| formula | method | remark | zero-frequency dielectric constant |
|---|---|---|---|
| amorphous Ti50Cu44W6 oxide | ML-r²SCAN | a learned potential made the glass | 23.4 |
| Zr0.89Mg0.11O1.47N0.28 glass | ML-r²SCAN | a learned potential made the glass | 25.0 |
| amorphous Si65Zn25Ga10 oxide | ML-r²SCAN | a learned potential made the glass | 5.82 |
| 64.3SiO2–19Al2O3–16.7ZnO glass (mol%) | ML-r²SCAN | a learned potential made the glass | 5.86 |
| Te26Mg31Nb15Se28 glass | ML-r²SCAN | a learned potential made the glass | 15.4 |
| N41Si59 glass (3.029 g/cc) | ML-r²SCAN | a learned potential made the glass | 13.1 |
| N49Si44H7 glass (2.984 g/cc) | ML-r²SCAN | a learned potential made the glass | 9.3 |
| 67SnO2–13.6P2O5–19.3GeO2 glass (mol%) | ML-r²SCAN | a learned potential made the glass | 10.4 |
| Si0.96Sr0.04O0.822N0.759 glass | ML-r²SCAN | a learned potential made the glass | 6.54 |
| B54N28H9C9 glass (2.928 g/cc) | ML-r²SCAN | a learned potential made the glass | 10.3 |
| Y0.51Ti0.49O0.698N0.698 glass | ML-r²SCAN | a learned potential made the glass | 25.6 |
| 89.5HfO2–10.5Nb2O5 glass (mol%) | ML-r²SCAN | a learned potential made the glass | 20.1 |